Estimated by a model fitted to DFT

diamond cubic Si [Fd-3m], complex of Pd occupying one Si site and one P atom in place of a host Si atom at nearest-neighbour separation
functional: estimated HSE06
remark: shallow levels aren't counted
ε(0/-1) − E_V: 1.01 eV

HfZrO4 [Pc], nearest-neighbour configuration of a single W atom replacing Zr and a single Sb atom replacing Zr, an ordered alloy
functional: ML-predicted HSE06
remark: shallow levels aren't counted
ε(-4/-5) referenced to the valence band edge: 5.44 eV

cubic Y2O3, Cl_O-H_i pair
functional: ML-predicted HSE06
remark: shallow levels aren't counted
transition level above valence band (-1/-2): 5.57 eV

zinc-blende InP, carbon at a phosphorus site paired with gallium at a phosphorus site
functional: surrogate HSE06
remark: shallow levels aren't counted
transition level for +1/0 relative to the VBM: 0.36 eV

monoclinic ZrO2, nearest-neighbor pair of a F_i interstitial and substitutional Na on the Zr sublattice
functional: ML-predicted HSE06
remark: shallow levels aren't counted
-2/-4 charge-state transition energy above the VBM: 2.39 eV

wurtzite ZnO, Be at a site normally held by Zn and Nb at a site normally held by Zn side by side
functional: ML-predicted HSE06
remark: shallow levels aren't counted
position of the +2/+1 level above the VBM: 2.06 eV

α-quartz SiO2, C_Si-Fe_Si complex
functional: ML-HSE06
remark: shallow levels aren't counted
0/-1 level, VBM-referenced: 2.4 eV

β-Si3N4 [P63/m], nearest-neighbour configuration of a single Hf atom replacing Si and Zr substituting for Si
functional: ML-estimated HSE06
remark: shallow levels aren't counted
position of the +1/0 level above the VBM: 0.04 eV

diamond, complex of one Na atom in an interstitial position and a single Be atom replacing C at nearest-neighbour separation
functional: surrogate HSE06
remark: shallow levels aren't counted
+1/0 thermodynamic level (from VBM): 0.56 eV

h-BN [P63/mmc], interstitial H beside Ca at a B site
functional: estimated HSE06
remark: shallow levels aren't counted
+1/0 charge-state transition energy above the VBM: 0.82 eV

InGaZnO4 [P2/m], Zr occupying one Ga site immediately neighbouring one Fe atom in place of a host In atom, an ordered alloy
functional: surrogate HSE06
remark: shallow levels aren't counted
ε(+2/+1) − E_V: 0.1 eV

α-Al2O3 [R-3c], Si_Al substitution paired with an extra, interstitial Cr atom
functional: estimated HSE06
remark: shallow levels aren't counted
+2/+1 level, VBM-referenced: 4.69 eV

β-Ga2O3, Li interstitial and the Mo_Ga substitutional defect on neighbouring sites
functional: ML-HSE06
remark: shallow levels aren't counted
+2/+1 level, VBM-referenced: 2.72 eV

4H-SiC, Re on Si's site next to Si on C's site
functional: ML-predicted HSE06
remark: shallow levels aren't counted
transition level above valence band (+2/+1): 0.97 eV

polar orthorhombic HfO2, nearest-neighbour pair of one Ca atom in place of a host Hf atom and the Ta-on-Hf substitution
functional: ML-estimated HSE06
remark: shallow levels aren't counted
transition level above valence band (-4/-5): 5.61 eV

rutile SnO2, Zr occupying one Sn site with B at a site normally held by Sn as its nearest neighbour
functional: ML-HSE06
remark: shallow levels aren't counted
energy of the +1/0 transition above the valence band top: 0.57 eV

wurtzite AlN [P63mc], nearest-neighbour configuration of the Al monovacancy and one Na atom in place of a host Al atom
functional: ML-HSE06
remark: shallow levels aren't counted
-4/-5 level relative to the VBM: 3.68 eV

zinc-blende GaP [F-43m], one N atom in an interstitial position paired with the Ti-on-Ga substitution at nearest-neighbour distance
functional: estimated HSE06
remark: shallow levels aren't counted
ε(+1/0) above the valence band maximum: 0.4 eV

MgO [Fm-3m], P_O substitutional defect with substitutional Cl on the O site as its nearest neighbour
functional: surrogate HSE06
remark: shallow levels aren't counted
location of ε(+4/+2) above the valence band edge: 0.83 eV

anatase (TiO2), extra Co atom between lattice sites directly beside the Na_Ti substitutional defect
functional: ML-estimated HSE06
remark: shallow levels aren't counted
transition level for -1/-2 relative to the VBM: 3.14 eV

rutile GeO2, N_O-Mn_i complex
functional: ML-predicted HSE06
remark: shallow levels aren't counted
+2/+1 ionization level above the VBM: 1.89 eV

2H-MoS2 [P63/mmc], Mn on Mo's site next to Si on S's site
functional: ML-predicted HSE06
remark: shallow levels aren't counted
ε(0/-1) referenced to the valence band edge: 0.73 eV

bixbyite Sc2O3, nearest-neighbor pair of a C_i interstitial and Se on the O site
functional: estimated HSE06
remark: shallow levels aren't counted
+6/+4 level, VBM-referenced: 0.58 eV

hexagonal La2O3, C_i-F_i complex
functional: ML-estimated HSE06
remark: shallow levels aren't counted
transition level above valence band (-1/-3): 3.78 eV